formula  space group  method  bulk elastic modulus [GPa]
TlAgC12Br8O4  P-3m1  ML-r²SCAN+rVV10  22
Al4AgAu5  P-1  ML-r²SCAN  120